Surrogate-model predictions

4H-SiC [P63mc], In on C's site next to interstitial Li | surrogate hybrid DFT (HSE06) | binding energy Eb (isolated defects minus complex) for EF at midgap: 1.11 eV
wurtzite ZnO, selenium–arsenic complex (Se_{O}–As_{Zn}) | ML-predicted hybrid DFT (HSE06) | binding energy Eb (isolated defects minus complex) for As_{Zn}•• + Se_{O}× → (As_{Zn}-Se_{O})••: 0.27 eV
C [Fd-3m], P on C's site next to interstitial Be | ML-hybrid DFT (HSE06) | binding energy Eb (isolated defects minus complex) for P_{C}× + Beᵢ× → (P_{C}-Beᵢ)×: 0.84 eV
α-BeO, vacancy–lithium complex (V_{O}–Li_{Be}) | surrogate hybrid DFT (HSE06) | binding energy Eb (isolated defects minus complex) for Li_{Be}′ + V_{O}•• → (Li_{Be}-V_{O})•: 2.39 eV
monoclinic ZnGaInO₄ [P2/m], potassium–vacancy complex (Kᵢ–V_{O}), ordered arrangement of the alloy atoms | ML-hybrid DFT (HSE06) | binding energy Eb (isolated defects minus complex) for V_{O}× + Kᵢ• → (V_{O}-Kᵢ)•: 0.33 eV
beta-Ga₂O₃ [C2/m], manganese–iron complex (Mnᵢ–Fe_{Ga}) | ML-hybrid DFT (HSE06) | binding energy Eb (isolated defects minus complex) for Fermi level at the host's own trapped hole's level: -0.38 eV
Ge-I, lithium–nitrogen complex (Liᵢ–N_{Ge}) | ML-estimated hybrid DFT (HSE06) | binding energy Eb (isolated defects minus complex) for EF at the CBM: 0.98 eV
low quartz (SiO₂), lithium–lithium complex (Liᵢ–Liᵢ) | surrogate hybrid DFT (HSE06) | binding energy Eb (isolated defects minus complex) for EF at midgap: -1.17 eV
monoclinic ZrO₂ [P2₁/c], potassium–chlorine complex (Kᵢ–Cl_{O}) | ML-estimated hybrid DFT (HSE06) | binding energy Eb (isolated defects minus complex) for neutral defects: 0.56 eV
h-BN [P6₃/mmc], antimony–iodine complex (Sb_{B}–I_{N}) | ML-hybrid DFT (HSE06) | binding energy Eb (isolated defects minus complex) for I_{N}× + Sb_{B}′ → (I_{N}-Sb_{B})′: 2.78 eV
wurtzite GaN [P63mc], Ba on Ga's site next to Fe on Ga's site | estimated hybrid DFT (HSE06) | binding energy Eb (isolated defects minus complex) for EF at the VBM: 0.37 eV
beta-Si₃N₄ [P6₃/m], lithium–germanium complex (Liᵢ–Ge_{Si}) | ML-estimated hybrid DFT (HSE06) | binding energy Eb (isolated defects minus complex) for Ge_{Si}× + Liᵢ• → (Ge_{Si}-Liᵢ)•: 0.09 eV
hexagonal La2O3 [P-3m1], C on O's site next to Sr on La's site | surrogate hybrid DFT (HSE06) | binding energy Eb (isolated defects minus complex) for C_{O}′′ + Sr_{La}′ → (C_{O}-Sr_{La})′′′: -0.49 eV
theta-Al₂O₃, vacancy–carbon complex (V_{O}–C_{Al}) | estimated hybrid DFT (HSE06) | binding energy Eb (isolated defects minus complex) for C_{Al}′′ + V_{O}× → (C_{Al}-V_{O})′′: 1.68 eV
α-CaF₂, oxygen–carbon complex (O_{F}–C_{Ca}) | ML-predicted hybrid DFT (HSE06) | binding energy Eb (isolated defects minus complex) for neutral defects: 2.57 eV
rock-salt MgO, vacancy–nickel complex (V_{Mg}–Ni_{Mg}) | estimated hybrid DFT (HSE06) | binding energy Eb (isolated defects minus complex) for Ni_{Mg}• + V_{Mg}′′ → (Ni_{Mg}-V_{Mg})′: 1.18 eV